A fitted model's guesses for known or invented materials.

Sr6Ti5O15 in R32
functional: ML-r2SCAN+U
lattice vibrational free energy at 298 K: 26 meV/atom

Ba3Zn2P4 in C2/m
functional: ML-r2SCAN+rVV10
lattice vibrational free energy at 298 K: -29 meV/atom

Be2SnGeP4 in I-42m, tetragonal
functional: ML-r²SCAN
lattice vibrational free energy at 298 K: 31 meV/atom

Cd2SnGeP4 in I-4, tetragonal
functional: ML-r²SCAN
lattice vibrational free energy at 298 K: -11 meV/atom

Ra3S2Se in P-3m1, trigonal
functional: ML-r2SCAN+rVV10
lattice vibrational free energy at 298 K: -59 meV/atom

SrCr2Ga9 in P6/mmm, hexagonal
functional: ML-r²SCAN
lattice vibrational free energy at 298 K: -32 meV/atom

Cs3NiH5 in C2/c
functional: ML-r²SCAN
lattice vibrational free energy at 298 K: 45 meV/atom

La2ZnSnO6 in P21/c
functional: ML-r²SCAN
lattice vibrational free energy at 298 K: 20 meV/atom

NaSn2P2 in R-3m, rhombohedral
functional: ML-r²SCAN
lattice vibrational free energy at 298 K: -27 meV/atom

Mg2Cd3O8 in C2/m, monoclinic
functional: ML-r2SCAN+U
lattice vibrational free energy at 298 K: 31 meV/atom

Sr2STe in P4/nmm, tetragonal
functional: ML-r2SCAN+rVV10
lattice vibrational free energy at 298 K: -44 meV/atom

Ba3VSi2B in P4/mbm
functional: ML-r²SCAN
lattice vibrational free energy at 298 K: -26 meV/atom